Surrogate-model predictions

Pm-3m Pd3Sn(100) on I4/mmm MoSi2(001) | ML-r2SCAN+rVV10 | work of separation per unit area: 4.28 J m⁻²